triclinic Cu2GaCd3Zn3MnS10 (P-1) / ML-HSE06 / ion-clamped dielectric constant 6.03
Mg4ZrTi4O14 (Cmc21) / ML-r²SCAN / ion-clamped dielectric constant 4.73